# Neural-network predictions (not calculations)

formula, symmetry, method, result
NiCs3O3, C2/m, ML-hybrid DFT (HSE06), clamped-ion dielectric permittivity ε(∞) 3.45
SnSrTeO6, P-31c, ML-DFT (r2SCAN), clamped-ion dielectric permittivity ε(∞) 3.23
Ca2Bi10O17, P1, ML-DFT (r2SCAN), ε_elec from r2SCAN 5.04
Na2Ca3Y2InBiCl18, P-31c, ML-hybrid DFT (HSE06), clamped-ion dielectric permittivity ε(∞) 2.85